Compound; Symmetry; Theory; Reflectance below the gap
Cu2HgGeTe4; Pmn2_1, No. 31; ML-r²SCAN; 0.36
Rb2BeP2O7; Pna2_1, No. 33; ML-HSE; 0.041
CuZrWO6; P4_2nm, No. 102; ML-r²SCAN+U and HSE06; 0.15
Sr2La2O5; Cmce, No. 64; ML-r²SCAN; 0.12